{"formula": "glassy TiZnN (atomic ratio Ti:Zn:N = 73:14:13)", "xc": "ML-r2SCAN", "remark": "a learned potential made the glass; the modulus is about 15% above a fully relaxed glass's", "E [GPa]": 122}
{"formula": "glassy Ge–Ta–Al–Sn–O–N (20.1 at.% Ge, 10.2 at.% Ta, 3.2 at.% Al, 1.8 at.% Sn, 46.7 at.% O and 18.1 at.% N)", "xc": "ML-r2SCAN+rVV10", "remark": "a learned potential made the glass", "E [GPa]": 95}
{"formula": "amorphous S69Si24Zr7 oxide", "xc": "ML-r2SCAN+rVV10", "remark": "a learned potential made the glass", "E [GPa]": 49.4}
{"formula": "amorphous Zr86Ti14 oxide", "xc": "ML-r2SCAN+rVV10", "remark": "a learned potential made the glass", "E [GPa]": 139}
{"formula": "melt-quenched amorphous WTaCu (atomic ratio W:Ta:Cu = 50:37:13)", "xc": "ML-r2SCAN", "remark": "a learned potential made the glass; the modulus is about 15% above a fully relaxed glass's", "E [GPa]": 175}
{"formula": "amorphous Fe54B12W27Cu7", "xc": "ML-r2SCAN", "remark": "a learned potential made the glass; the modulus is about 15% above a fully relaxed glass's", "E [GPa]": 173}
{"formula": "amorphous W60B31Ir4Mo5", "xc": "ML-r2SCAN", "remark": "a learned potential made the glass; the modulus is about 15% above a fully relaxed glass's", "E [GPa]": 278}
{"formula": "glassy SiAsSe (atomic ratio Si:As:Se = 24:8:68)", "xc": "ML-r2SCAN+rVV10", "remark": "a learned potential made the glass", "E [GPa]": 12.1}
{"formula": "amorphous Ca46Sb13Sc5Se36", "xc": "ML-r2SCAN+rVV10", "remark": "a learned potential made the glass", "E [GPa]": 40.7}
{"formula": "glassy AsTeSe (atomic ratio As:Te:Se = 25:14:61)", "xc": "ML-r2SCAN+rVV10", "remark": "a learned potential made the glass", "E [GPa]": 14.9}
{"formula": "amorphous W70Ta18Y12", "xc": "ML-r2SCAN", "remark": "a learned potential made the glass; the modulus is about 15% above a fully relaxed glass's", "E [GPa]": 146}
{"formula": "glassy Ba–Si–O (34.5 at.% Ba, 10.3 at.% Si and 55.2 at.% O)", "xc": "ML-r2SCAN+rVV10", "remark": "a learned potential made the glass", "E [GPa]": 43.7}
{"formula": "amorphous Hf80Al13La7 oxynitride with 50% N", "xc": "ML-r2SCAN+rVV10", "remark": "a learned potential made the glass", "E [GPa]": 156}
{"formula": "glassy InSbTeS (atomic ratio In:Sb:Te:S = 15:26:47:12)", "xc": "ML-r2SCAN+rVV10", "remark": "a learned potential made the glass", "E [GPa]": 23.3}
{"formula": "glassy ZrS (atomic ratio Zr:S = 15:85)", "xc": "ML-r2SCAN+rVV10", "remark": "a learned potential made the glass", "E [GPa]": 17.4}
{"formula": "glassy Al–Ba–Hf–Si–O (20.6 at.% Al, 10.9 at.% Ba, 5.7 at.% Hf, 3.2 at.% Si and 59.6 at.% O)", "xc": "ML-r2SCAN+rVV10", "remark": "a learned potential made the glass", "E [GPa]": 80}
{"formula": "glassy Zn–Sn–Pb–O (23.3 at.% Zn, 13.8 at.% Sn, 6 at.% Pb and 56.9 at.% O)", "xc": "ML-r2SCAN+rVV10", "remark": "a learned potential made the glass", "E [GPa]": 87}
{"formula": "glassy SbPSe (atomic ratio Sb:P:Se = 36:30:34)", "xc": "ML-r2SCAN+rVV10", "remark": "a learned potential made the glass", "E [GPa]": 24.2}
{"formula": "glassy Al–La–Ti–O (17.8 at.% Al, 14.7 at.% La, 6.2 at.% Ti and 61.2 at.% O)", "xc": "ML-r2SCAN+rVV10", "remark": "a learned potential made the glass", "E [GPa]": 99}
{"formula": "glassy K–Si–P–O (18.2 at.% K, 17 at.% Si, 6.2 at.% P and 58.6 at.% O)", "xc": "ML-r2SCAN+rVV10", "remark": "a learned potential made the glass", "E [GPa]": 31.2}
{"formula": "glassy SnBiTeS (atomic ratio Sn:Bi:Te:S = 14:6:39:41)", "xc": "ML-r2SCAN+rVV10", "remark": "a learned potential made the glass", "E [GPa]": 21.6}
{"formula": "amorphous Co59B27Sn14", "xc": "ML-r2SCAN", "remark": "a learned potential made the glass; the modulus is about 15% above a fully relaxed glass's", "E [GPa]": 144}
{"formula": "glassy GeSbTe (atomic ratio Ge:Sb:Te = 34:16:50)", "xc": "ML-r2SCAN+rVV10", "remark": "a learned potential made the glass", "E [GPa]": 26.6}
{"formula": "glassy Zr–La–Hf–O (21 at.% Zr, 9.8 at.% La, 4.2 at.% Hf and 65 at.% O)", "xc": "ML-r2SCAN+rVV10", "remark": "a learned potential made the glass", "E [GPa]": 118}